Estimated by a model fitted to DFT

## zincblende gallium monoarsenide (#216), Ba(Ga)–S(As)
estimated DFT-HSE06 results
pair binding energy (positive if bound) for Ba(Ga) (q = -1) + S(As) (q = +1) -> (Ba(Ga)-S(As)) (q = 0): 0.93 eV

## wurtzite AlN (P63mc), Be on Al's site next to Se on N's site
estimated DFT-HSE06 results
pair binding energy (positive if bound) for neutral defects: 5.82 eV

## baddeleyite-type hafnium(IV) oxide, Na(Hf)–O(i)
estimated DFT-HSE06 results
pair binding energy (positive if bound) for Na(Hf) (q = -1) + O(i) (q = +1) -> (Na(Hf)-O(i)) (q = 0): 1.81 eV

## cubic carbon (#227), Cl(C)–Cl(C)
estimated DFT-HSE06 results
pair binding energy (positive if bound) for Cl(C) (q = +1) + Cl(C) (q = +1) -> (Cl(C)-Cl(C)) (q = +2): 2.02 eV

## bixbyite In2O3 (Ia-3), Nb on In's site next to interstitial Cr
ML-predicted DFT-HSE06 results
pair binding energy (positive if bound) for neutral defects: 0.35 eV

## rutile germanium(IV) oxide (#136), Ti(Ge)–Cu(i)
surrogate DFT-HSE06 results
pair binding energy (positive if bound) for Ti(Ge) (q = 0) + Cu(i) (q = +3) -> (Ti(Ge)-Cu(i)) (q = +3): 0.16 eV

## wurtzite gallium mononitride (#186), Cd(Ga)–Se(N)
ML-estimated DFT-HSE06 results
pair binding energy (positive if bound) for neutral defects: 3.28 eV